MgBe2Se3 [Cc, no. 9], Mo atom occupying a Mg lattice site; an ML model of the study of a defect (r2SCAN, against HSE06's band edges) (remark: further charges may be stable); defect formation energy at mid-gap under the most favorable growth conditions: 2.2 eV
AlN [P6422], (22-43) surface; ML-r²SCAN; VBM depth below vacuum: 5.3 eV
LaCu2 contact on AlGaN2(0001); ML-r2SCAN with HSE06 band edges (remark: this method failed a lab check); Schottky barrier Φ_n: 1.1 eV
MoPt2Cu [Pmmm, no. 47], (001) surface; ML-r²SCAN; E_vac − E_F: 4.9 eV
Sm2Ru2O7 pyrochlore; ML-r²SCAN; bulk modulus K: 202 GPa
magnesium sulphide [Pnma, no. 62], migration of the S vacancy, ion charge: -2, path: the easiest; ML-r2SCAN+rVV10 on a learned potential's paths; migration energy: 1.1 eV
Bi2SSe2 [Cmcm, no. 63], (100) surface; ML-r2SCAN+rVV10; VBM depth below vacuum: 5.4 eV
Ta2Se/ML platinum disulfide contact; ML-r2SCAN+rVV10 with HSE06 band edges (remark: this method failed a lab check); Schottky barrier Φ_n: 0.5 eV
manganese antimonide contact on gallium nitride (000-1); ML-r2SCAN with HSE06 band edges (remark: this method failed a lab check); Schottky barrier Φ_n: 0.8 eV
Li2O2 [P-62m], N on O's site; ML-HSE (remark: further charges may be stable); charge-state transition level (+1/0) referenced to the VBM: 1.0 eV
glassy Si26.8B12.6O37N23.6; ML-r2SCAN with HSE06's shift (remark: a learned potential made the glass; this method failed a lab check); estimated optical gap E_opt from Tauc extrapolation: 5.3 eV
Na2CoMn3O8 [F222]; ML-HSE; estimated band-gap energy: 2.8 eV
platinum(111) on SrIn2P2(0001); ML-r2SCAN+rVV10 (remark: this method failed a lab check); work of separation per unit area: 3.1 J m⁻²
Cd15PdSe15 [Pmn21], (010) surface; ML-r²SCAN; VBM depth below vacuum: 5.4 eV
glassy Ta-La-Hf-O (cation ratio Ta:La:Hf = 37:32:31); ML-r2SCAN+rVV10 (remark: a learned potential made the glass); volumetric mass density: 7.9 g/cc
Sc2Ti4Al2VO16 [P-1, no. 2], (10-1) surface; ML-r²SCAN; VBM depth below vacuum: 5.4 eV